Estimates for ideal, clean interfaces

Calculations on the titanium carbide (100)/Ti$_{6}$Ge$_{5}$ (110) interface with estimated r²SCAN+rVV10 yield a work of separation per unit area of 2.79 J/m². Calculations on the iridium oxide (110)/SnSb$_{2}$Te$_{4}$ (0001) interface with estimated r²SCAN+rVV10 (remark: this method failed a lab check: work of separation) yield a work of separation per unit area of 0.96 J/m². Calculations on the LiTl (100)/copper zinc germanium selenide (101) interface with estimated r²SCAN+rVV10 (remark: this method failed a lab check: work of separation) yield a work of separation per unit area of 1.86 J/m². Calculations on the platinum (100)/lead sulfide (110) interface with estimated r²SCAN+rVV10 (remark: this method failed a lab check: work of separation) yield a work of separation per unit area of 1.89 J/m². With estimated r²SCAN+rVV10, we obtain for the CoPt (101)/dihafnium silicide (211) interface a work of separation per unit area of 4.27 J/m². Calculations on the dicobalt boride (110)/Cu$_{3}$Al (001) interface with estimated r²SCAN+rVV10 yield a work of separation per unit area of 3.85 J/m². With estimated r²SCAN+rVV10, we obtain for the nickel (001)–lanthanum oxybromide (001) (matlockite type) interface (remark: this method failed a lab check: a work of adhesion's change between two substrates) an interface separation energy of 0.66 J/m². Calculations on Pm-3m BaNbO3(110) on Fm-3m ZrN(100) with estimated r²SCAN+rVV10 yield a work of separation per unit area of 1.29 J/m². With estimated r²SCAN+rVV10, we obtain for the zinc (0001)–S-terminated Ti$_{2}$SC (0001) (211 MAX type) interface (remark: this method has passed no lab check, and failed one on pairs that react) an interface separation energy of 1.02 J/m². With estimated r²SCAN+rVV10, we obtain for the indium (101)–scandium oxide (110) (bixbyite type) interface (remark: this method failed a lab check: a work of adhesion's change between two substrates) an interface separation energy of 0.76 J/m². With estimated r²SCAN+rVV10, we obtain for the HoHg (100)/strontium fluoride (111) interface (remark: this method failed a lab check: work of separation) a work of separation per unit area of 0.81 J/m². Calculations on Nb(110) on Sc2Si2O7(110) (thortveitite structure) with estimated r²SCAN+rVV10 (remark: this method failed a lab check: a work of adhesion's change between two substrates) yield an interface separation energy of 1.52 J/m². With estimated r²SCAN+rVV10, we obtain for the NbRu (111)/thallium fluoride (100) interface (remark: this method failed a lab check: work of separation) a work of separation per unit area of 1.15 J/m². With estimated r²SCAN+rVV10, we obtain for Im-3m V(100) on P63/mmc LiO(10-12) (remark: this method failed a lab check: work of separation) a work of separation per unit area of 7.97 J/m². Calculations on Fm-3m HoN(100) on P42/mnm MgSb2O6(100) with estimated r²SCAN+rVV10 yield a work of separation per unit area of 1.44 J/m². With estimated r²SCAN+rVV10, we obtain for the copper zinc germanium selenide (001)/zinc aluminate (100) interface a work of separation per unit area of 1.24 J/m².